Crystal & Symmetry & System & Theory & Median speed (heat carriers) [km/s] \\
\hline
Al2 Ba2 Ge1 O7 & P2₁ & 300 K & ML-r2SCAN & 2.76 \\